Estimates for ideal, clean interfaces

rhombohedral KLaS2(0001) on top of zinc-blende ZnTe(111)B / estimated r²SCAN+rVV10 / work of separation per unit area: 0.55 J/m^2
P42/n Zr3Si(100) on Pm-3m CoAl(100) / estimated r²SCAN+rVV10 / work of separation per unit area: 5.25 J/m^2
Ru(0001) on LaGaO3(100) (orthorhombic perovskite structure) / estimated r²SCAN+rVV10 (remark: this method failed a lab check: a work of adhesion's change between two substrates) / interface separation energy: 1.7 J/m^2
cubic LaPd3(110) on top of face-centered cubic Ag(100) / estimated r²SCAN+rVV10 / work of separation per unit area: 2.61 J/m^2
Pm-3m AuZn(100) on Fm-3m ZrC(100) / estimated r²SCAN+rVV10 / work of separation per unit area: 2.51 J/m^2
monoclinic ZrTe3(001) on top of cubic LuS(100) / estimated r²SCAN+rVV10 / work of separation per unit area: 1.21 J/m^2
R-3m Sr3P2O8(0001) on P-1 CaGe2O5(010) / estimated r²SCAN+rVV10 / work of separation per unit area: 0.52 J/m^2
hexagonal BaAgP(0001) on top of orthorhombic MgB4(100) / estimated r²SCAN+rVV10 / work of separation per unit area: 1.31 J/m^2
cubic ScAl3(110) on top of C40 NbGe2(10-10) / estimated r²SCAN+rVV10 / work of separation per unit area: 2.96 J/m^2
tetragonal Fe2B(101) on top of monoclinic Nb2O5(001) / estimated r²SCAN+rVV10 (remark: this method failed a lab check: work of separation) / work of separation per unit area: 1.32 J/m^2
orthorhombic TiSi(001) on top of cubic YH2(111) / estimated r²SCAN+rVV10 / work of separation per unit area: 2.31 J/m^2
fluorite-structured CoSi2(110)–Cu3Au(111) interface / estimated r²SCAN+rVV10 (remark: this method has passed no lab check, and failed one on pairs that react) / interface separation energy: 2.94 J/m^2
rhombohedral trifluoride-structured AlF3(11−20)–AgMg(110) interface / estimated r²SCAN+rVV10 (remark: this method failed a lab check: a work of adhesion's change between two substrates) / interface separation energy: 0.46 J/m^2
tetragonal CoPt(100) on top of monoclinic Pt5Se4(001) / estimated r²SCAN+rVV10 / work of separation per unit area: 2.41 J/m^2
orthorhombic Cu3Ge(001) on top of bct Pa(110) / estimated r²SCAN+rVV10 / work of separation per unit area: 3.05 J/m^2
L10 NbIr(101) on top of cubic HfO2(111) / estimated r²SCAN+rVV10 (remark: this method failed a lab check: work of separation) / work of separation per unit area: 1.62 J/m^2
hexagonal Co(0001) on top of trigonal La2O2S(01-11) / estimated r²SCAN+rVV10 (remark: this method failed a lab check: work of separation) / work of separation per unit area: 1.25 J/m^2
tetragonal Ni2B(101) on top of rock-salt MgO(100) / estimated r²SCAN+rVV10 (remark: this method failed a lab check: work of separation) / work of separation per unit area: 1 J/m^2
orthorhombic V2MoO8(010) on top of cubic ZnSe(110) / estimated r²SCAN+rVV10 / work of separation per unit area: 0.71 J/m^2
B2 YAg(100) on top of pyrochlore Ca2Nb2O7(110) / estimated r²SCAN+rVV10 (remark: this method failed a lab check: work of separation) / work of separation per unit area: 1.64 J/m^2
orthorhombic YSi(111) on top of δ-UO3(110) / estimated r²SCAN+rVV10 (remark: this method failed a lab check: work of separation) / work of separation per unit area: 2.22 J/m^2
rhombohedral MoB2(10-14) on top of SnSe(010) (Cmcm) / estimated r²SCAN+rVV10 (remark: this method failed a lab check: work of separation) / work of separation per unit area: 1.03 J/m^2
α-W(110) on top of orthorhombic Ge2ON2(110) / estimated r²SCAN+rVV10 (remark: this method failed a lab check: work of separation) / work of separation per unit area: 2.67 J/m^2
rhombohedral Ga2O3(0001) on top of rhombohedral ZnTiO3(0001) / estimated r²SCAN+rVV10 / work of separation per unit area: 2.32 J/m^2
orthorhombic perovskite-structured YAlO3(010)–RuAl(110) interface / estimated r²SCAN+rVV10 (remark: this method failed a lab check: a work of adhesion's change between two substrates) / interface separation energy: 2.36 J/m^2
orthorhombic perovskite-structured YAlO3(010)–V(110) interface / estimated r²SCAN+rVV10 (remark: this method failed a lab check: a work of adhesion's change between two substrates) / interface separation energy: 3.09 J/m^2
fcc Pt(110) on top of rhombohedral Bi(0001) / estimated r²SCAN+rVV10 / work of separation per unit area: 2.48 J/m^2
Pm-3m NbRh3(110) on F-43m ThNiSn(110) / estimated r²SCAN+rVV10 (remark: this method failed a lab check: work of separation) / work of separation per unit area: 3.81 J/m^2
Fm-3m Ir(111) on Im-3m Ra(110) / estimated r²SCAN+rVV10 / work of separation per unit area: 2.73 J/m^2
C15 YRh2(110) on top of orthorhombic GdAlO3(001) / estimated r²SCAN+rVV10 (remark: this method failed a lab check: work of separation) / work of separation per unit area: 2.12 J/m^2
C15 MgCu2(100) on top of trigonal CdAs2O6(10-10) / estimated r²SCAN+rVV10 (remark: this method failed a lab check: work of separation) / work of separation per unit area: 3.59 J/m^2
C2/m Al2O3(100) on R3m BaTiO3(11-20) / estimated r²SCAN+rVV10 / work of separation per unit area: 1.02 J/m^2